Approximate values from a learned model for known or invented materials (not calculations).

With ML-r2SCAN+U, we obtain for LuIO2 (P1) an effective hole mass for density of states calculations of 2.50 m_0.
Calculations on CoAl2TeO8 (Cmmm) with ML-r2SCAN+U yield an effective hole mass for density of states calculations of 1.64 m_0.
Calculations on MnCaBaTe<sub>3</sub> (Cmcm) with ML-r2SCAN+rVV10 yield an effective hole mass for density of states calculations of 1.78 m_0.
Calculations on Al<sub>3</sub>GdS<sub>6</sub> (P2<sub>1</sub>/m) with ML-r²SCAN yield an effective hole mass for density of states calculations of 1.40 m_0.
With ML-r²SCAN, we obtain for CaGa<sub>2</sub>O<sub>7</sub>B<sub>2</sub> (Cmmm) an effective hole mass for density of states calculations of 12.7 m_0.
Calculations on CdMg<sub>2</sub>Sr<sub>6</sub>Te<sub>3</sub>O<sub>18</sub> (Cc) with ML-r²SCAN yield an effective hole mass for density of states calculations of 5.0 m_0.
With ML-r²SCAN, we obtain for Sr<sub>3</sub>B<sub>7</sub>P<sub>3</sub>N<sub>12</sub> (F-43m) an effective hole mass for density of states calculations of 3.14 m_0.
Calculations on C<sub>10</sub>H<sub>8</sub>Ge<sub>2</sub>Sc<sub>6</sub>S<sub>4</sub> (C2/c) with ML-r2SCAN+rVV10 yield an effective hole mass for density of states calculations of 2.37 m_0.
With ML-r²SCAN, we obtain for La<sub>2</sub>Ca<sub>3</sub>N<sub>4</sub> (C2/c) an effective hole mass for density of states calculations of 2.46 m_0.
Calculations on Cd2ScNbO6 (P21/c) with ML-r²SCAN yield an effective hole mass for density of states calculations of 5.9 m_0.
With ML-r2SCAN+rVV10, we obtain for KCsGeTeS<sub>2</sub> (C2/m) an effective hole mass for density of states calculations of 2.29 m_0.
With ML-r2SCAN+rVV10, we obtain for BiZn<sub>3</sub>Tl<sub>6</sub>Ba<sub>2</sub>I<sub>13</sub> (Pbcm) an effective hole mass for density of states calculations of 1.20 m_0.
Calculations on SrAl2S4 (Cccm) with ML-r²SCAN yield an effective hole mass for density of states calculations of 2.55 m_0.
Calculations on UO<sub>6</sub>Te (P2<sub>1</sub>/c) with ML-r²SCAN yield an effective hole mass for density of states calculations of 5.2 m_0.
With ML-r2SCAN+U, we obtain for Gd<sub>4</sub>Fe<sub>3</sub>O<sub>6</sub>F<sub>6</sub> (R3m) an effective hole mass for density of states calculations of 16.3 m_0.
With ML-r²SCAN, we obtain for PbHg2HfO6 (R3) an effective hole mass for density of states calculations of 8.2 m_0.